# ML estimates for known or invented materials (not calculations)

formula  space group  method  ρ_0 × λ [×10⁻¹⁶ Ω m²]
Sr3Sn13  Amm2, no. 38  ML-r2SCAN meta-GGA  21.3
W5Rh6Pt  Immm  ML-r2SCAN meta-GGA  14.1
YSnRh16W3  P6/mmm, no. 191  ML-r2SCAN meta-GGA  13.1
BiSn4PTe4  C2/m  ML-r2SCAN meta-GGA  378
LiAg2F4  Imma, no. 74  ML-r²SCAN+rVV10  68
RbAgCl3  I4/mmm, no. 139  ML-r²SCAN+rVV10  42.4
Y2Ir4HgSi3  P-4m2, no. 115  ML-r2SCAN meta-GGA  16.2
LiAg2Ba4  Imma  ML-r²SCAN+rVV10  32.9
HfAu2  Cmcm, no. 63  ML-r2SCAN meta-GGA  21.6
Y2Zr4Al3N3  C2/c, no. 15  ML-r2SCAN meta-GGA  27.8
Ba2MgZn2  C2/c, no. 15  ML-r2SCAN meta-GGA  27.7
Ba2Ni2SnAs4  C2/m  ML-r²SCAN+rVV10  26.2